Compound & Method & n-SBH [eV] \\
\hline
Bi(0001)/Hf-terminated orthorhombic perovskite-type SrHfO$_{3}$(101) interface & ML-r2SCAN+rVV10 with HSE06 band edges & 3.20 \\